Predictions of a model fitted to DFT for materials that may not exist.

[ML-r²SCAN] potassium metaantimonate [#227], T = 300 K: isotopically pure κ_ph = 3.4 W m⁻¹ K⁻¹